Estimated by a model fitted to DFT

At the estimated HSE06 hybrid DFT level, a substitutional gallium impurity complexed with a substitutional magnesium impurity in silicon (Si) (remark: shallow levels aren't counted) shows a trap level Et − Ev (0/-) of 0.44 eV.